Estimates, from a fitted model

# ML-estimated energy of formation [eV/atom]; ML-estimated bulk modulus [gigapascals]; ML-estimated highest phonon frequency [cm⁻¹]; ML-estimated modulus of rigidity [GPa]; ML-estimated room-temperature thermal conductivity [W/(m K)]
Cs2Rb2PtBr8 | -1.44 11.3 219 5.5 0.39
Al1.4Co0.6O3 | -2.85 234 799 130 8
Cu3Te2Au | -0.12 61 199 19.3 0.9
NbSbO5 | -2.20 135 918 79 6.1
TbBr4 | -1.82 15.6 218 7.0 0.9
InH3 | 0.33 16.4 2179 11.9 4.8
CsGdF4 | -3.94 45.1 401 19.8 2.0
CsErTl2F6 | -3.00 30.3 466 13.3 0.70